These calculated values have been blurred a little, so none is exact.

Evaluating the transition level above valence band (+3/+1) for C on O's site next to Ga on Hf's site in HfZrO4 (Pc, an ordered alloy) with approximate r²SCAN gives 1.6 eV.
Within approximate r²SCAN, the lowest energy found relative to the nearest pair (charge +2, 5.91 Å apart) for In-site Si next to In-site Si (Si_{In}–Si_{In}) in indium phosphide (InP) comes to about 0.0 eV.
The predicted segregation energy per defect for the Mo Σ11(332) GB with O substituted at its most open site and S at its most compressed site, using approximate r²SCAN (VASP, on a learned potential's structure, cutoff ev: 450, grain ang: 14, mesh ang: 45, relaxed ang: 10, semicore: True), is about -1.8 eV.
For O-site N next to Si-site As (N_{O}–As_{Si}) in quartz (SiO2) (P3221, #154), the approximate PBE0 binding energy (positive if they attract) (As_Si(+1) + N_O(0) → As_Si–N_O(+1)) is 0.54 eV.
With exchange and correlation described by approximate r²SCAN, the vacancy formation energy for the Mo–vacancy pair moving on the Ni sublattice in Ni is 1.24 eV.
